Be4As2S (#217) was studied in ML-r²SCAN+rVV10, where its effective mass of holes equals 0.4 m_0.
TlGdBeF6 (#11) was studied in ML-DFT (r2SCAN), where its electron effective mass equals 6 m_0.
Within ML-r²SCAN+rVV10 with HSE06 band edges, a BaSe(100) (Fm-3m)/TaON(11-1) (P2_1/c) heterostructure is found to have a VBO (BaSe − TaON) of 1.4 eV.
ScNb7W4 (#164) was studied in ML-DFT (r2SCAN), where its room-temperature resistivity equals 32 μΩ cm.
Cu-Mo glass (45 at.% Mo, balance Cu) was studied in ML-DFT (r2SCAN) (remark: a learned potential made the glass), where its gravimetric density equals 9.5 g/cm^3.
a film of Mg(0001) on anti-CdI2-structured Nb2C(0001) was studied in ML-r²SCAN+rVV10 (remark: this method failed a lab check), where its work of separation equals 2.8 J/m².
Within ML-r²SCAN+rVV10, a film of Al(001) on antifluorite-structured Na2O(111) (remark: this method failed a lab check) is found to have a work of separation of 0.4 J/m².
GeO2(10-11) (P3_121) covered by Ti5Al2C3(0001) (R-3m) was studied in ML-r²SCAN+rVV10 with HSE06 band edges (remark: this method failed a lab check), where its Schottky barrier Φn equals 0.1 eV.
Within ML-DFT (r2SCAN), K3ScGe2O7 (P1) is found to have an effective mass of holes of 8 m_0.
Within ML-DFT (r2SCAN), AgFeNiAl (#216) is found to have a shear modulus of 39 GPa.
the interface of YScS3 with BaTiO3, pseudomorphic on SrZrO3(001) was studied in an ML model of a dielectric-dependent hybrid with spin–orbit coupling (remark: this method failed a lab check), where its CBO (BaTiO3 − YScS3) equals -1.3 eV.
BaCoGa2Sr (#190) was studied in ML-DFT (r2SCAN), where its bulk modulus equals 36 GPa.
The O vacancy (V_O) in MgCO3 (#167) was studied in ML-hybrid DFT (HSE06) (remark: further charges may be stable), where its (+/0) donor level above the valence band equals 2.9 eV.
Within ML-DFT (r2SCAN), ErZrMn3B2 (#99) is found to have a room-temperature resistivity of 69 μΩ cm.
Within ML-DFT (PBEsol), a (201) slab of Hf26N35 (#12) is found to have a work function of 5.4 eV.
Within ML-r²SCAN with HSE06 band edges, RhSb on AlGaN2(10-10) (remark: this method failed a lab check) is found to have a Schottky barrier Φn of 2.1 eV.
MnB4W (#69) was studied in ML-DFT (r2SCAN), where its average linear thermal expansivity at T = 300 K equals 6 ppm/°C.
Within ML-hybrid DFT (HSE06), ordered Zr0.5Ti0.5Si0.25Sn0.25Ge0.5 (#142) is found to have an estimated VBM–CBM gap of 0.0 eV.
Within ML-r²SCAN+D3, amorphous Se-As-Ge-Sb (24 at.% As, 10 at.% Ge and 5 at.% Sb, balance Se) (remark: a learned potential made the glass) is found to have an estimated band gap (tail states excluded) of 1.7 eV.
Within ML-r²SCAN+rVV10, amorphous calcium silicon magnesium oxide (Si/(Ca+Si+Mg) = 0.39, Mg/(Ca+Si+Mg) = 0.08) (remark: a learned potential made the glass) is found to have a modulus of elasticity in tension of 76 GPa.
Within ML-DFT (r2SCAN), the (110) surface of Hf3P (I-4) is found to have an E_surf of 2.0 J/m².
Within ML-DFT (r2SCAN), a (010) slab of Ta6In9S7 (#63) is found to have a work function of 3.8 eV.
ordered Ti3Si0.875Ge0.125P2Rh3 (#21) was studied in ML-r²SCAN+rVV10, where its plasma frequency ωp equals 1.9 eV.
Within ML-r²SCAN+rVV10, MgHgTe2 (I-42d) (remark: without LO-TO splitting) is found to have a maximum zone-center phonon frequency (no LO-TO splitting) of 260 cm^-1.